Estimates, from a fitted model

# ML-estimated band gap [eV]; ML-estimated characteristic Debye temperature [K]; ML-estimated volume per atom [Å³]; ML-estimated thermal conductivity [W/mK]
LiSmTe2 (R-3m) 1.65 197 29.4 1.39
CuGa0.05In0.95Se2 1.04 225 24.2 4.21
Ce8Sb2Se0.15S14.85 1.97 271 24.6 0.93
MnFe2S4 0.77 329 17.34 3.46
Sb11(BaO6)5 4.05 356 15.61 6.3
SrMn3O6 (P2_1/c) 1.56 474 11.30 2.59
SrCa6Al2Cr3O19 2.23 484 13.14 2.45
H2Tb0.95Ti0.05O3 4.52 386 9.68 2.16
AsSeI0.75Cl0.25 1.78 150 29.1 0.91
Li5InSe4 2.90 273 21.0 2.84
Hg0.5Cd0.5I2 2.82 102 39.6 0.471
SbF5 6.38 234 15.06 2.57
Ge0.5Sn0.5O2 3.98 614 10.64 36.9
Cu2Zn0.4Cd0.6SnS4 1.38 283 20.8 2.82
Yb0.6Y0.4S (Fm-3m) 0.58 300 21.7 5.4
Li4.72Al0.28TeO6 4.75 589 9.07 2.68
Bi2O2.4S0.6 1.94 214 17.78 1.25
ZnFe4Ni0.6Cd0.4O8 1.90 515 10.80 6.0
K2Nd2Zr3O10 4.90 490 14.61 2.57
Ag2BaSiSe4 1.79 178 25.8 0.469
Pb0.9Sr0.1TiO3 3.60 326 12.79 2.24
Tl2Cd3Se4 1.70 147 27.3 0.65
Cs2Cd1.4Hg4.6S7 1.80 155 27.5 0.456
LaTiSe3 (Pnma) 0.15 242 23.5 0.71